Machine-learning estimates, not calculations

surrogate HSE06 gives the Be_Hf-Sn_Hf pair in m-HfO2 a pair binding energy at total charge -4 of -0.16 eV.
surrogate HSE06 gives the Cl_C-S_C pair in 4H-SiC [P63mc] a binding energy for E_F pinned at mid-gap of -1.38 eV.
ML-estimated HSE06 gives a complex of Mo on the Ga site and substitutional N on the O sublattice in beta-Ga2O3 an energy released by the reaction Mo_Ga(+1) + N_O(-1) → Mo_Ga–N_O(0) of 0.84 eV.
estimated HSE06 predicts that W occupying one Ga site as a nearest neighbour of the Zn_Ga substitutional defect in wurtzite GaN has a binding energy (positive if they attract) (W_Ga(+2) + Zn_Ga(-1) → W_Ga–Zn_Ga(+1)) of 1.04 eV.